Estimated by a model fitted to DFT

When the N-ended MoN(11−20) (δ-MoN structure)–Rh(111) interface is calculated with estimated r2SCAN+rVV10 (remark: this method has passed no lab check, and failed one on pairs that react), the reversible work per unit area to separate the interface into two free surfaces is 2.83 J/m^2.
We ran estimated r2SCAN+rVV10 on 2H-AgAlO2(10-10) on SnSe(111) (Cmcm) and found that its work per unit area to separate the interface into two free surfaces is 0.49 J/m^2.
When P63/mmc Hf3Al3C5(0001) on R-3m Pt3Te4(0001) is calculated with estimated r2SCAN+rVV10, the work per unit area to separate the interface into two free surfaces is 1.47 J/m^2.
We ran estimated r2SCAN+rVV10 on tetragonal CoSn2(101) on C15 MgCu2(110) and found that its work per unit area to separate the interface into two free surfaces is 2.08 J/m^2.
When monoclinic CuAl(001) on cubic Ir(111) is calculated with estimated r2SCAN+rVV10, the work per unit area to separate the interface into two free surfaces is 4.44 J/m^2.
We ran estimated r2SCAN+rVV10 on orthorhombic Cs2P3(111) on rhombohedral KBrO3(11-20) and found that its work per unit area to separate the interface into two free surfaces is 0.54 J/m^2.
When tetragonal PtS(001) on hexagonal CdS(11-20) is calculated with estimated r2SCAN+rVV10, the work per unit area to separate the interface into two free surfaces is 0.9 J/m^2.
When hexagonal AuSn(10-11) on CsCl-type SmRh(111) is calculated with estimated r2SCAN+rVV10, the work per unit area to separate the interface into two free surfaces is 2.66 J/m^2.
We ran estimated r2SCAN+rVV10 on P6322 Ni3N(11-21) on Fm-3m PaN(111) and found that its work per unit area to separate the interface into two free surfaces is 5.74 J/m^2.
When Pm-3m CsAu(110) on F-43m GaSb(100) is calculated with estimated r2SCAN+rVV10, the work per unit area to separate the interface into two free surfaces is 0.74 J/m^2.
We ran estimated r2SCAN+rVV10 on Ca(111) on LaInO3(010) (orthorhombic perovskite structure) (remark: this method failed a lab check: a work of adhesion's change between two substrates) and found that its reversible work per unit area to separate the interface into two free surfaces is 3.53 J/m^2.
We ran estimated r2SCAN+rVV10 on bcc V(100) on tetragonal V8N(110) and found that its work per unit area to separate the interface into two free surfaces is 5.25 J/m^2.
When Pmmn CuTe(001) on I4/mmm Li2CN2(101) is calculated with estimated r2SCAN+rVV10 (remark: this method failed a lab check: work of separation), the work per unit area to separate the interface into two free surfaces is 0.28 J/m^2.
We ran estimated r2SCAN+rVV10 on monoclinic CaGa4O7(100) on trigonal SrSb2O6(11-20) and found that its work per unit area to separate the interface into two free surfaces is 1.79 J/m^2.
We ran estimated r2SCAN+rVV10 on tetragonal Ta2B(001) on fcc Pd(100) and found that its work per unit area to separate the interface into two free surfaces is 5.44 J/m^2.
When β-BaCu4S3(011) on β-YSF(10-10) is calculated with estimated r2SCAN+rVV10, the work per unit area to separate the interface into two free surfaces is 0.81 J/m^2.
When I4/mmm VNi3(001) on Cmcm ScGe2(010) is calculated with estimated r2SCAN+rVV10, the work per unit area to separate the interface into two free surfaces is 4.08 J/m^2.
When bcc Nb(111) on tetragonal Mo2B(001) is calculated with estimated r2SCAN+rVV10, the work per unit area to separate the interface into two free surfaces is 4.75 J/m^2.
When tetragonal WSi2(001) on hexagonal Co(10-11) is calculated with estimated r2SCAN+rVV10, the work per unit area to separate the interface into two free surfaces is 4.5 J/m^2.
We ran estimated r2SCAN+rVV10 on cubic Laves phase PrPt2(111) on hexagonal Pr(0001) and found that its work per unit area to separate the interface into two free surfaces is 2.6 J/m^2.
When P-6m2 LiPd(0001) on P63/mmc Dy(10-10) is calculated with estimated r2SCAN+rVV10, the work per unit area to separate the interface into two free surfaces is 3.07 J/m^2.
We ran estimated r2SCAN+rVV10 on Fm-3m Mg2Si(111) on R-3 ZnTiO3(0001) and found that its work per unit area to separate the interface into two free surfaces is 1.59 J/m^2.
When hcp Er(10-10) on rock-salt NdTe(100) is calculated with estimated r2SCAN+rVV10, the work per unit area to separate the interface into two free surfaces is 1.52 J/m^2.
When tetragonal MoO2(101) on hexagonal MnTe(10-12) is calculated with estimated r2SCAN+rVV10 (remark: this method failed a lab check: work of separation), the work per unit area to separate the interface into two free surfaces is 1.26 J/m^2.
When orthorhombic KAs(001) on orthorhombic P(010) is calculated with estimated r2SCAN+rVV10, the work per unit area to separate the interface into two free surfaces is 0.4 J/m^2.
When bcc W(111) on cubic V3Si(111) is calculated with estimated r2SCAN+rVV10, the work per unit area to separate the interface into two free surfaces is 5.64 J/m^2.
When P63/mmc LiNbO2(0001) on P-3m1 MgBe2N2(0001) is calculated with estimated r2SCAN+rVV10, the work per unit area to separate the interface into two free surfaces is 0.92 J/m^2.
We ran estimated r2SCAN+rVV10 on hexagonal WC(10-10) on antiperovskite K3OI(100) (remark: this method failed a lab check: work of separation) and found that its work per unit area to separate the interface into two free surfaces is 0.85 J/m^2.
When tetragonal Ti5Se4(110) on orthorhombic GeS(100) is calculated with estimated r2SCAN+rVV10 (remark: this method failed a lab check: work of separation), the work per unit area to separate the interface into two free surfaces is 0.63 J/m^2.
We ran estimated r2SCAN+rVV10 on orthorhombic KNbO3(100) on tetragonal SrTiN2(001) and found that its work per unit area to separate the interface into two free surfaces is 0.57 J/m^2.
When Fm-3m Pd(111) on R-3c Ni3C(01-12) is calculated with estimated r2SCAN+rVV10, the work per unit area to separate the interface into two free surfaces is 3.96 J/m^2.
When pyrochlore Bi2Ir2O7(100) on monoclinic YNbO4(010) is calculated with estimated r2SCAN+rVV10 (remark: this method failed a lab check: work of separation), the work per unit area to separate the interface into two free surfaces is 0.92 J/m^2.